Estimates from a network trained on simulations for materials that may not exist:

ML-r2SCAN+rVV10 run on monoclinic NbMoRh4 (Pm, #6) finished: formation energy = -0.37 eV per atom
ML-DFT (r2SCAN) run on monoclinic MgIr2Zn5 (Pm, #6) finished: formation energy = -0.27 eV per atom